Please note that all values here are machine-learned estimates of the indicated method's results, not actual calculations or measurements. Some random noise has been added.

Method: ML-predicted HSE; property: binding energy (positive if they attract) (between neutral defects); structure: Cr_{W}-Niᵢ in 2H-tungsten diselenide (P6₃/mmc, hexagonal); value: 1.04 eV.
At the ML-predicted HSE level, the total binding energy (neutral cluster relative to all its separate neutral parts, positive if bound) for the dopant-decorated vacancy Sn4V in diamond-cubic germanium (No. 227) is 2.8 eV.
Here the trap binding energy (last interstitial only, all species neutral, positive if trapped) for diamond cubic Si (Fd-3m) containing an interstitial vanadium atom attached to a cluster of one Bi substituted next to a vacancy is given by ML-predicted HSE as 2.9 eV.
System: a layer of Mo(110) on a substrate of Pd-terminated PdCoO₂(0001) with an amount of boron equivalent to 0.40 ML sandwiched between them (remark: not checked against measurements); functional: ML-predicted r²SCAN; interfacial work of separation: 4.81 J m-2.
In the case of a vacancy–Cu defect pair (V_S–Cu_i) in 2H-molybdenum disulfide (P63/mmc, no. 194), the pairing energy for neutral pair from neutral constituents (energy released on pairing) from ML-predicted HSE is about 1.3 eV.
With the ML-predicted r²SCAN functional, the work of separation for the Ni(111)/corundum-structured Ga₂O₃(0001) interface after the addition of boron impurities at 6.2e14 cm⁻² (remark: not checked against measurements) works out to 3.4 J m-2.
The ML-predicted r²SCAN value of the bulk-to-interface transfer energy (dopant energy at the best interface site minus that in the semiconductor) for indium occupying one Si site at the interface of Si(001) with an overlayer of Hf₃Si₂ (remark: an idealized interface) is about -1.1 eV.
For Au(001) deposited over 4.3 atoms of silicon per square nanometre on MoO₂(010) (remark: this method has passed no lab check, and failed one on pairs that react), the relaxed work of separation (cost per unit area of detaching the film, with the impurity on the more favourable face) at the ML-predicted r2SCAN+rVV10 level of theory is 1.10 J m-2.
The ML-predicted HSE functional places the binding energy (positive if they attract) (between neutral defects) for a Si vacancy next to In incorporated on the Si sublattice (VSi–InSi) in zinc-blende SiGe (#216, alloy in an ordered configuration) at 1.29 eV.
The table lists the ML-predicted HSE E_bind (neutral pair from neutral constituents, positive if bound) for the H-N pair (H(i)–N(i)) in diamond-cubic Ge as 3.1 eV.
For a system consisting of the germanium–copper complex (Ge_Al–Cu_i) in theta-Al2O3, the ML-predicted HSE binding energy (positive if they attract) (between neutral defects) is 0.2 eV.
Result for RuAl(110)/Hf-terminated SrHfO₃(101) with chromium at 9.0 atoms per nm² between film and substrate (remark: not checked against measurements), ML-predicted r²SCAN level, work of adhesion (energy per area to part the interface into relaxed surfaces, leaving the impurity where the energy is lower): 1.63 J m-2.
At the ML-predicted r2SCAN+rVV10 level, the relaxed separation energy per unit area for Cd(0001) on B-terminated AlB₂(0001) with 3.7 atoms/nm² of oxygen between them (remark: this method has passed no lab check, and failed one on pairs that react) is 0.98 J m-2.
The ML-predicted r²SCAN data give the interface segregation energy (referenced to the dopant inside the semiconductor, negative if the best interface site attracts it) for bismuth on the Ge sublattice at the interface between Zr₂Si and Ge(001) (remark: an idealized interface) as -1.81 eV.
Note on Cu(001) on ZrC(110) with 7.0e14 boron atoms per square centimetre where the two meet (remark: not checked against measurements): interfacial work of separation (both surfaces relaxed, impurity retained by the one that binds it more strongly) with ML-predicted r²SCAN is 2.2 J m-2.
